Estimated by a model fitted to DFT

ML-HSE06 predicts that a titanium-on-hafnium substitution neighboring a niobium-on-hafnium substitution in monoclinic hafnium oxide (remark: shallow levels aren't counted) has a transition level above valence band (+2/+1) of 0.13 eV.

ML-predicted HSE06 gives a magnesium-on-silicon substitution neighboring a gold-on-silicon substitution in 4H-silicon carbide (remark: shallow levels aren't counted) a transition level above valence band (-3/-4) of 2.75 eV.